Crystal; Space group; Theory; Estimated bandgap [eV]
tetragonal La₅BiAs₄; I4/mmm; ML-r2SCAN+rVV10; 0.00